Neural-network predictions for possibly hypothetical materials (not first-principles results).

Compound, Space group, System, Functional, Remark, ε(0/1-) − Ev [eV]
Cu₂SrBaS₃, "P2₁2₁2₁, #19", N-on-S substitution (N_{S}), ML-DD-RSH-CAM, further charges may be stable, 1.19
CuYBaPo₃, "Cmcm, #63", N-on-Po substitution (N_{Po}), ML-DD-RSH-CAM, further charges may be stable, 0.00
BeZn3O4, P-43m, Cu on Be's site, ML-HSE06, further charges may be stable, 2.60
SnAl₄Se₇, "Pc, #7", As-on-Se substitution (As_{Se}), ML-r2SCAN+rVV10 with HSE06 band edges, further charges may be stable, 0.91
Al2Se3, Cc, Mn on Al's site, ML-HSE06, further charges may be stable, 0.46
Cu2MgSiTeSe3, Cm, Al on Si's site, ML-HSE06, further charges may be stable, 0.06
GaLa₂N₃, "C2/c, #15", C-on-N substitution (C_{N}), ML-HSE06, further charges may be stable, 0.97
magnesium germanium nitride, "I4̄2d, #122", Li-on-Mg substitution (Li_{Mg}), ML-r2SCAN with HSE06 band edges, further charges may be stable, 1.04